amorphous Ge42As30Te28 / ML-r2SCAN+rVV10 (remark: a learned potential made the glass) / energy of formation from the elements 0.10 eV/atom
K$_{2}$GeSi$_{6}$O$_{15}$ [Cc] / ML-r2SCAN / estimated band-gap energy 5.38 eV
Y3AlSb4 [P63/mmc] / ML-r2SCAN+rVV10 / formation energy per atom -0.98 eV/atom
AlAs$_{0.25}$Sb$_{0.75}$/In$_{0.1875}$Al$_{0.5625}$Ga$_{0.25}$As$_{0.4375}$Sb$_{0.5625}$ heterojunction, strained to GaSb (001) / ML-HSE06 with spin–orbit coupling (remark: this method failed a lab check) / valence band offset (AlAs$_{0.25}$Sb$_{0.75}$ relative to In$_{0.1875}$Al$_{0.5625}$Ga$_{0.25}$As$_{0.4375}$Sb$_{0.5625}$) -0.10 eV
film of In$_{2}$Ge$_{2}$O$_{7}$(010) [C2/m] on GaBO$_{3}$(10$\bar{1}$4) [R$\bar{3}$c] / ML-r2SCAN+rVV10 with HSE06 band edges / valence band offset (In$_{2}$Ge$_{2}$O$_{7}$ relative to GaBO$_{3}$) 0.54 eV
Hg3SeS2 [Fdd2], (010) surface / ML-RPBE / RPBE adsorption energy of OH 1.33 eV
Sc$_{2}$Pt/diamond(001) interface / ML-r2SCAN with HSE06 band edges (remark: this method failed a lab check) / n-type SBH 4.12 eV
Tl$_{2}$CuHfO$_{4}$ [Pmn2$_{1}$] / ML-HSE06 / formation energy per atom -1.67 eV/atom
Hf$_{3}$Te$_{2}$(001) [I4/mmm] deposited on CdS(111)A [F$\bar{4}$3m] / ML-r2SCAN+rVV10 with HSE06 band edges (remark: this method failed a lab check) / n-type SBH 0.76 eV
Ba$_{2}$Ir$_{7}$ [R$\bar{3}$m], V$_{\mathrm{Ba}}^{×}$, Ba-rich / ML-r2SCAN / formation energy 2.28 eV
single-layer MoTe$_{2}$/PtTe / ML-r2SCAN+rVV10 / work per unit area to rigidly separate the interface 0.35 J/m²
Ca2CoSeO6 [P21/c], (001) surface, from the bulk band edges / ML-HSE06 / VBM depth below vacuum 4.77 eV
Ta$_{6}$NbMo [Cmmm], paired Ta-on-Nb and Nb-on-Ta antisites, charge: 0 / ML-r2SCAN / site-exchange energy for two neighboring atoms -0.04 eV
amorphous Zr$_{0.9}$Al$_{0.1}$O$_{1.19}$N$_{0.51}$ on top of 4H-SiC / ML-r2SCAN with hybrid band edges (remark: a learned potential made the glass; this method failed a lab check) / conduction band offset (Zr$_{0.9}$Al$_{0.1}$O$_{1.19}$N$_{0.51}$ relative to 4H-SiC) -0.26 eV
Zn(0001)/Ga$_{2}$O$_{3}$(100) (β-gallia structure) interface / ML-r2SCAN+rVV10 (remark: this method failed a lab check) / work of separation 0.49 J/m²
Si$_{25.2}$Al$_{8}$La$_{1.7}$O$_{65}$ glass / an ML model of a learned potential / density 2.50 g cm⁻³
Si17C18 [Cm], interstitial C, in the growth that favours it most / ML-r2SCAN with HSE06 band edges (remark: further charges may be stable) / formation energy with the Fermi level at midgap 5.71 eV
Cs$_{2}$NaSr$_{3}$Al$_{8}$Ga$_{3}$ [I$\bar{4}$m2] / ML-r2SCAN+rVV10 / modulus of rigidity (G) 25.4 GPa
Ba6Hf3O10(O2)2 [P63/m] / ML-r2SCAN+rVV10 / modulus of rigidity (G) 40.6 GPa
FrK$_{2}$Cu$_{3}$As$_{2}$ [R$\bar{3}$m] / ML-r2SCAN+rVV10 / estimated band-gap energy 1.28 eV
GeRhSi [P2$_{1}$/m] / ML-r2SCAN / plasma frequency 4.87 eV
Rb$_{6}$W$_{2}$O$_{9}$ [I4/m] / ML-r2SCAN+D4 / total (electronic + ionic) dielectric constant 6.27
SrGdAgS$_{3}$ [C2/m] / ML-r2SCAN / total (electronic + ionic) dielectric constant 17.4
bilayer NiI / ML-r2SCAN+rVV10 (remark: this method failed a lab check) / work of separation 0.279 J/m²
film of AgGaSe$_{2}$(110) [I$\bar{4}$2d] on SrN$_{2}$O$_{6}$(110) [Pa$\bar{3}$] / ML-r2SCAN+rVV10 with HSE06 band edges / valence band offset (AgGaSe$_{2}$ relative to SrN$_{2}$O$_{6}$) 3.93 eV
V$_{3}$Pd [Pm$\bar{3}$n], Va$_{\mathrm{V}}$ migration, path: the easiest / ML-r2SCAN on a learned potential's paths / E$_{m}$ 0.64 eV
Pt(111)/Pd$_{2}$Si(0001) (Fe2P type) interface / ML-r2SCAN+rVV10 (remark: this method failed a lab check) / work of separation 3.54 J/m²
La$_{16}$Mg$_{12}$Al$_{3}$Ge [R3] / ML-r2SCAN / resistivity ρ at 300 K 207 micro-ohm cm
Li2NpCu8Ag2S8 [P21] / ML-r2SCAN / hole effective mass 1.60 m_e
amorphous Mg61Si39 oxynitride with 8% N / an ML model of a learned potential / density 2.77 g cm⁻³
BaTl$_{2}$Se$_{2}$ [Pnma], H$_{\mathrm{i}}$ / ML-HSE06 (remark: further charges may be stable) / ε(0/1+) − E$_{v}$ 0.92 eV
O$_{4}$S$_{7}$ [P2$_{1}$/c] / ML-DD-r2SCANH / estimated band-gap energy 4.69 eV